# Machine-learning estimates for known or invented materials (not simulated directly)

MoVLi2F8 (space group P21/c, #14) was studied in ML-r2SCAN+U, where its effective mass of electrons equals 29 m_0. Within ML-r2SCAN+rVV10, AgErRb4GeCl10 (space group P2, #3) is found to have an effective mass of electrons of 1.1 m_0. Within ML-r2SCAN+rVV10, CeLa3Cs4Se8 (space group R-3m, #166) is found to have an effective mass of electrons of 2.6 m_0. DyOI (space group C2, #5) was studied in ML-r2SCAN+rVV10, where its effective mass of electrons equals 1.8 m_0.